Ti4NbC4 (titanium niobium carbide) (C2/m), (10-1) face
functional: ML-r2SCAN+rVV10
E_surf: 2.3 J m-2

Sc2SnC MAX phase, (10-10) face
functional: ML-DFT (r2SCAN)
E_surf: 1.2 J m-2

AgZn2BS4 (I-42m), (103) surface
functional: ML-DFT (r2SCAN)
E_surf: 0.5 J m-2

Hf4AlC2N (P6_3/mmc), (10-11) face
functional: ML-DFT (r2SCAN)
E_surf: 2.3 J m-2

Zn3ZrPN5 (P2_1), (10-2) face
functional: ML-r2SCAN+rVV10
E_surf: 1.7 J m-2

HoScNb intermetallic (Pnma), (101) face
functional: ML-DFT (r2SCAN)
E_surf: 1.3 J m-2

Rb2Al2Sb3 (rubidium aluminum antimonide) (Pbca), (010) face
functional: ML-r2SCAN+rVV10
E_surf: 0.4 J m-2

ScW3N6 (scandium tungsten nitride) (P6_322), (11-22) face
functional: ML-DFT (r2SCAN)
E_surf: 1.1 J m-2